{"compound": "SrAu2O4", "space_group": "Fddd", "method": "ML-DFT-r2SCAN", "shear modulus [GPa]": 34}
{"compound": "Ca2V3Zn2", "space_group": "Cmce", "method": "ML-DFT-r2SCAN", "shear modulus [GPa]": 26}
{"compound": "La2Co2Al", "space_group": "Immm", "method": "ML-DFT-r2SCAN", "shear modulus [GPa]": 18}
{"compound": "Tl2ZnSiSe4", "space_group": "I-42m", "method": "ML-r²SCAN+rVV10", "shear modulus [GPa]": 16}